Machine-learning estimates, not calculations

Formula, Symmetry, System, Functional, Result
monoclinic HfO2, -, F on O's site next to Se on O's site, estimated HSE06, pair binding energy at total charge +1 0.3 eV
α-Al2O3, R-3c, 1NN complex of the As-on-Al substitution with Cu at an interstitial site, ML-estimated HSE06, binding energy (positive if they attract) (As_Al(-2) + Cu_i(-1) → As_Al–Cu_i(-3)) 1.49 eV
m-ZrO2, -, Cl replacing an O atom beside an As_Zr substitution, estimated HSE06, fixed-charge binding energy for As_Zr(-1) + Cl_O(+1) → As_Zr–Cl_O(0) 1 eV
diamond cubic Si, Fd-3m, Li_i-Na_i complex, ML-predicted HSE06, binding energy in the neutral charge state 0 eV
4H-SiC, P63mc, F_C-C_i complex, estimated HSE06, energy released by the reaction F_C(+1) + C_i(-1) → F_C–C_i(0) 4.67 eV
wurtzite GaN, -, interstitial H next to interstitial O, estimated HSE06, binding energy of the complex formed via H_i(+1) + O_i(0) → H_i–O_i(+1) 0.94 eV
low quartz (SiO2), -, C_i defect in the first coordination shell of an interstitial H atom, ML-estimated HSE06, energy released by the reaction C_i(+2) + H_i(+1) → C_i–H_i(+3) -1.65 eV
β-Ga2O3, C2/m, titanium substituting for gallium beside titanium at a gallium site, ML-estimated HSE06, binding energy (Fermi level at the conduction band's bottom) 0 eV